A machine-learned model estimated all of the following values to approximate the stated functional; they are not calculations or measurements. Some random noise has been added.

Density functional theory with estimated HSE06 puts the pair binding energy for neutral pair from neutral constituents (energy released on pairing) for C on P's site next to Ni on In's site in zinc-blende InP (F-43m) at -0.2 eV.
Property: binding energy (positive if they attract) (between neutral defects); system: the O-Cl pair (Oᵢ–Cl_P) in gallium phosphide (GaP); estimated HSE06 value: about 1.6 eV.
Estimated HSE06 | the Pt_i-S_i complex in wurtzite gallium mononitride | binding energy (neutral pair from neutral constituents, positive = bound) | 3.40 eV
With the estimated HSE06 functional, the E_bind (neutral defects, energy released on pairing) for a pair made of the hafnium interstitial and the gold interstitial in tetragonal germanium oxide works out to 0.9 eV.
